Rough figures, taken from calculations and perturbed at random

At the approximate hybrid DFT (HSE06) level, the Mg_B–V_N complex in h-BN shows a complex binding energy (isolated defects minus complex) for (Mg_B–V_N)[0] from Mg_B[-] + V_N[+] of 4.38 eV. At the approximate hybrid DFT (HSE06) level, Ga on In's site next to Zn on In's site in bixbyite In2O3 (space group Ia-3) shows a complex binding energy (isolated defects minus complex) for (Ga_In–Zn_In)[0] from Ga_In[0] + Zn_In[0] of 0.33 eV. According to approximate hybrid DFT (HSE06), the Nb_W–O_S complex in 2H-WS2 (space group P63/mmc, no. 194) has a complex binding energy (isolated defects minus complex) for neutral defects of 0.54 eV. At the approximate hybrid DFT (HSE06) level, O on Se's site next to interstitial H in 2H-WSe2 (space group P63/mmc) shows a complex binding energy (isolated defects minus complex) for EF at the VBM of -0.27 eV. According to approximate hybrid DFT (HSE06), La on Hf's site next to N on O's site in HfSiO4 (space group I41/amd) has a complex binding energy (isolated defects minus complex) for neutral defects of 0.99 eV. At the approximate hybrid DFT (HSE06) level, Al on Si's site next to interstitial K in α-quartz SiO2 (space group P3221) shows a complex binding energy (isolated defects minus complex) for EF at the VBM of 0.28 eV. According to approximate hybrid DFT (HSE06), the N_S–Se_S complex in molybdenite (MoS2) (space group P63/mmc, no. 194) has a complex binding energy (isolated defects minus complex) for neutral defects of 0.15 eV. At the approximate hybrid DFT (HSE06) level, Sn on Hf's site next to interstitial H in monoclinic HfO2 (space group P21/c) shows a complex binding energy (isolated defects minus complex) for (Sn_Hf–H_i)[+] from Sn_Hf[0] + H_i[+] of 0.07 eV. According to approximate hybrid DFT (HSE06), the Cl_O–V_O complex in corundum (Al2O3) has a complex binding energy (isolated defects minus complex) for neutral defects of 2.22 eV. According to approximate hybrid DFT (HSE06), the Ga_Zr–Nb_Zr complex in baddeleyite (ZrO2) has a complex binding energy (isolated defects minus complex) for (Ga_Zr–Nb_Zr)[2-] from Ga_Zr[-] + Nb_Zr[-] of 0.73 eV. According to approximate hybrid DFT (HSE06), the Mg_Hf–Sr_Hf complex in ZrHfO4 (space group Pc, no. 7) (alloy with ordered site occupancy) (remark: the host may rearrange around Mg_Hf–Sr_Hf(-2)) has a complex binding energy (isolated defects minus complex) for (Mg_Hf–Sr_Hf)[2-] from Mg_Hf[2-] + Sr_Hf[0] of 1.04 eV. According to approximate hybrid DFT (HSE06), the Al_Si–Al_Si complex in Si2N2O (space group Cmc21, no. 36) has a complex binding energy (isolated defects minus complex) for EF at the CBM of -1.18 eV. According to approximate hybrid DFT (HSE06), the P_C–V_C complex in diamond (C) has a complex binding energy (isolated defects minus complex) for neutral defects of 7.74 eV. According to approximate hybrid DFT (HSE06), the B_Ge–V_Ge complex in zinc-blende SiGe (alloy with ordered site occupancy) (remark: B_Ge–v_Ge(0) can rearrange into a lower defect; v_Ge(0) can rearrange into a lower defect) has a complex binding energy (isolated defects minus complex) for neutral defects of 0.08 eV. According to approximate hybrid DFT (HSE06), N on O's site next to a vacancy of In in InGaZnO4 (space group P2/m) (an ordered alloy) (remark: N_O–v_In(+2) may not be converged; the host may rearrange around N_O(+2); the host may rearrange around v_In(0)) has a complex binding energy (isolated defects minus complex) for (N_O–V_In)[2+] from N_O[2+] + V_In[0] of 6.35 eV. At the approximate hybrid DFT (HSE06) level, Sn on Zn's site next to Sn on Zn's site in wurtzite ZnO (space group P63mc) shows a complex binding energy (isolated defects minus complex) for (Sn_Zn–Sn_Zn)[2+] from Sn_Zn[+] + Sn_Zn[+] of 0.03 eV. At the approximate hybrid DFT (HSE06) level, the Zn_Al–H_i complex in AlN shows a complex binding energy (isolated defects minus complex) for neutral defects of 3.84 eV. According to approximate hybrid DFT (HSE06), the Te_Sb–V_Sb complex in GaSb (remark: Te_Sb–v_Sb(0) can rearrange into a lower defect; the host may rearrange around Te_Sb–v_Sb(0); Te_Sb–v_Sb can rearrange into a lower defect; v_Sb(-1) can rearrange into a lower defect; v_Sb can rearrange into a lower defect) has a complex binding energy (isolated defects minus complex) for (Te_Sb–V_Sb)[0] from Te_Sb[+] + V_Sb[-] of 0.5 eV. At the approximate hybrid DFT (HSE06) level, Ti on Si's site next to a vacancy of Si in 4H-SiC (space group P63mc) (remark: Ti_Si–v_Si(+1) can rearrange into a lower defect; Ti_Si–v_Si can rearrange into a lower defect; v_Si can rearrange into a lower defect) shows a complex binding energy (isolated defects minus complex) for (Ti_Si–V_Si)[+] from Ti_Si[0] + V_Si[0] + h⁺ of 0.06 eV. According to approximate hybrid DFT (HSE06), the F_O–N_O complex in anatase (TiO2) (remark: F_O–N_O(+6) has rearranged away from the named sites; F_O–N_O(+6) may not be converged) has a complex binding energy (isolated defects minus complex) for EF at midgap of -0.01 eV. According to approximate hybrid DFT (HSE06), the Sb_Ge–V_Ge complex in Ge has a complex binding energy (isolated defects minus complex) for (Sb_Ge–V_Ge)[-] from Sb_Ge[+] + V_Ge[2-] of 1.23 eV. At the approximate hybrid DFT (HSE06) level, the Te_Si–N_i complex in Si shows a complex binding energy (isolated defects minus complex) for neutral defects of 0.88 eV. According to approximate hybrid DFT (HSE06), the Ti_Ga–V_Ga complex in β-Ga2O3 (space group C2/m, no. 12) (remark: the host may rearrange around v_Ga(-2); v_Ga can rearrange into a lower defect) has a complex binding energy (isolated defects minus complex) for EF at midgap of 1.63 eV. At the approximate hybrid DFT (HSE06) level, Fe on Ga's site next to interstitial N in wurtzite GaN (space group P63mc) shows a complex binding energy (isolated defects minus complex) for neutral defects of 0.8 eV.